Predictions of a model fitted to DFT for materials that may not exist (not calculations).

Calculations on NaTmGe in #62 with ML-DFT (r2SCAN) yield an average linear thermal expansion coefficient at 300 K of 15.9 ×10⁻⁶ K⁻¹.
With ML-r2SCAN+rVV10, we obtain for monolayer SnSe on Sb(01-12) an unrelaxed work of adhesion of 0.46 J m⁻².